Surrogate-model predictions

crystal  theory  remark  work of separation (WoS) [J/m²]
W(110) on a B-terminated Ta₂B(001) substrate  estimated r2SCAN+rVV10  this method has passed no lab check, and failed one on pairs that react  6